{"formula": "C10H19NO", "sg": "P21", "xc": "ML-r²SCAN+rVV10", "hole effective mass [m_0]": 12}